Neural-network predictions for real and hypothetical materials.

| compound | functional | remark | work per unit area to separate the interface into two free surfaces [J m-2] |
|---|---|---|---|
| Cu3NbSe4(100) on an InGaSb2(112) [zincblende (110)] substrate | ML-r²SCAN+rVV10 | this method failed a lab check | 0.55 |
| Ia-3 In2O3(110) on R-3m Sr3V2O8(01-12) | ML-r²SCAN+rVV10 | this method failed a lab check | 1.41 |
| Fm-3m CaSe(100) on P-1 Nb2Se9(010) | ML-r²SCAN+rVV10 | this method failed a lab check | 0.34 |
| Ag2O(100) on a Si(111) substrate, lattice match 2 | ML-r²SCAN+rVV10 | this method failed a lab check | 3.60 |